Properties predicted by machine learning for real and hypothetical materials

Fe3La4V2Y6 (P4/m, No. 83)
functional: ML-r2SCAN+rVV10
shear modulus: 20.8 GPa

Be2O4Ru (I-42d, No. 122)
functional: ML-r2SCAN
shear modulus: 103 GPa